These calculated values have been blurred a little, so none is exact

Task: estimate the approximate HSE06 result for V(O)-Ti(Hf) in ferroelectric orthorhombic HfO2 (remark: the host may rearrange around Ti_Hf(+2)).
Answer: E_b (Fermi level at the host's own trapped hole's level, positive = bound) 0.02 eV

Q: What does approximate HSE06 give for O(i)-Zn(Si) in diamond cubic Si [Fd-3m, no. 227]?
A: The E_b (neutral pair from neutral constituents, positive = bound) is 1.06 eV.